Compound & Space group & Case & Theory & Antisite pair formation energy (nearby sites) [eV] \\
\hline
orthorhombic ErPd2Te & Pnma & Pd/Te site exchange, charge: 0 & ML-r²SCAN & 2.22 \\
Be$_4$C$_5$Ti$_3$ & R$\bar{3}$m & Ti_C + C_Ti antisite pair, charge: 0 & ML-r²SCAN & 8.55 \\
GaSi2 & Pmna & Ga and Si on each other's sites, charge: 0 & ML-r²SCAN & 0.26 \\
As$_2$CaFeMn & P3m1 & Ca_As + As_Ca antisite pair, charge: 0 & ML-r²SCAN & 4.82 \\
AsBaCd$_2$P & P3m1 & Cd_P + P_Cd antisite pair, charge: 0 & ML-r²SCAN+rVV10 & 3.10 \\
TaAl4Mo2C4 & Pmma & C and Ta on each other's sites, charge: 0 & ML-r²SCAN & 8.04 \\
AlGaS$_4$Sr & Fmmm & Sr_Al + Al_Sr antisite pair, charge: 0 & ML-r²SCAN & 3.80 \\
Al$_2$NP & R3m & N_Al + Al_N antisite pair, charge: 0 & ML-r²SCAN & 10.66 \\
HgNa$_2$Te$_2$ & Ibam & Na_Hg + Hg_Na antisite pair, charge: 0 & ML-r²SCAN & 0.79 \\
P$_6$Pd$_{12}$S$_2$Se & Pm & S_Pd + Pd_S antisite pair, charge: 0 & ML-r²SCAN+rVV10 & 2.30 \\
HfRh3B4 & P63/m & B and Rh on each other's sites, charge: 0 & ML-r²SCAN & 2.41 \\
CCs$_2$F$_2$O$_3$Pb$_2$Po & P$\bar{6}$m2 & Cs_O + O_Cs antisite pair, charge: 0 & ML-r²SCAN & 4.95 \\
CaN2Cl2 & C2/m & N and Ca on each other's sites, charge: 0 & ML-r²SCAN+rVV10 & 4.09 \\
Ti3ScN4 & Pm-3m & Sc and Ti on each other's sites, charge: 0 & ML-r²SCAN & -0.23 \\
YS2 & Fddd & S and Y on each other's sites, charge: 0 & ML-r²SCAN & 5.88 \\
NiSi$_3$ & Im$\bar{3}$ & Si_Ni + Ni_Si antisite pair, charge: 0 & ML-r²SCAN & 2.27 \\
Mg$_{39}$O$_{40}$Pb & C2/m & Pb_Mg + Mg_Pb antisite pair, charge: 0 & ML-r²SCAN & 1.16 \\
yttrium oxyfluoride & R$\bar{3}$m & F_O + O_F antisite pair, charge: 0 & ML-r²SCAN & 0.56 \\
GePd$_2$ & Pnma & Pd_Ge + Ge_Pd antisite pair, charge: 0 & ML-r²SCAN & 2.27 \\
Ir$_2$NiPt & P2$_1$/m & Ni_Pt + Pt_Ni antisite pair, charge: 0 & ML-r²SCAN & -0.04 \\
Ca$_7$O$_4$Se$_{12}$SrZn$_8$ & P2 & Zn_Sr + Sr_Zn antisite pair, charge: 0 & ML-r²SCAN & 2.00 \\
CrLaS$_6$Te & P$\bar{3}$1c & Cr_Te + Te_Cr antisite pair, charge: 0 & ML-r²SCAN+U & 0.83 \\
Sc6Ga6NiRh & I4cm & Rh and Ga on each other's sites, charge: 0 & ML-r²SCAN & 0.52 \\
GeSb3S6 & Cmc21 & Ge and Sb on each other's sites, charge: 0 & ML-r²SCAN+rVV10 & 0.53 \\